Calculated results with some random noise added

crystal	system	method	0/-2 level, VBM-referenced [eV]
monoclinic HfO2	Y_Hf-H_i complex	approximate HSE06	4.99